Surrogate-model predictions

Q: What does ML-estimated HSE06 give for a C substitutional on O complexed with a K substitutional on Hf (CO–KHf) in ferroelectric orthorhombic hafnium oxide?
A: The binding energy (positive = bound) for (C_O-K_Hf)′′′′′ from C_O′′ + K_Hf′′′ is -1.43 eV.

Q: What does ML-predicted HSE06 give for Pt on Si's site next to interstitial Ni in diamond cubic Si (Fd-3m)?
A: The binding energy (positive = bound) for neutral pair from neutral constituents is 0.53 eV.